Surrogate-model predictions for real and hypothetical materials:

ML-DFT (r2SCAN) run on TaNb9 (P4/mmm) finished: plasma frequency = 7.86 eV
ML-DFT (r2SCAN) run on Bi3V2Ti3 (Pmm2) finished: plasma frequency = 1.49 eV